The numbers that follow are not calculations or measurements: all are machine-learned estimates of what the specified method would give. Some random noise has been added.

We report the ML-r2SCAN work of separation (relaxed, with the impurity staying on whichever surface gives the lower energy) for Sn(100) on V-ended V2AlC(0001) (211 MAX structure) with H impurities at 1.4e15 cm⁻² between them (remark: not checked against measurements) as 0.10 J/m².
Turning to a complex of the Fe interstitial and Sc occupying one Si site at nearest-neighbour separation in SiGe, the ML-HSE06 neutral-state binding energy amounts to 1.5 eV.
For a complex of Zn substituting for Sr and a single C atom replacing O at nearest-neighbour separation in SrTiO3 (I4/mcm), the binding energy (drop in energy from two distant neutral defects to one neutral pair) expected from ML-HSE06 is 1.10 eV.
Note that the ML-HSE06 binding energy (energy released when two neutral defects form a neutral pair) for the F_O substitutional defect and vanadium at a site normally held by Sn side by side in SnO (P4/nmm) is -0.23 eV.
Within the ML-HSE06 approximation, the pair stabilization energy (energy saved by combining two neutral defects into a neutral complex) for interstitial Ru taken up by the Sb monovacancy in GaSb takes the value about 2.9 eV.
As for the first-neighbour pair formed by Sb occupying one Se site and substitutional In on the W site in monolayer WSe2, the complex binding energy (sum of the two neutral formation energies minus that of the neutral pair) with ML-HSE06 comes out at 1.0 eV.
The ML-HSE06 functional places the neutral-pair binding energy (positive when the pair is more stable than its separate neutral parts) for GaAs with one C atom in an interstitial position sitting right next to a single Bi atom replacing Ga at about 0.70 eV.
